Surrogate-model predictions

Q: What does estimated HSE06 give for a complex of substitutional P on the O site and substitutional Ta on the Hf site in hafnium oxide HfO2 [Pca21]?
A: The complex binding energy (positive = bound) for (P_O-Ta_Hf)^{6+} from P_O^{5+} + Ta_Hf^{+} is -0.39 eV.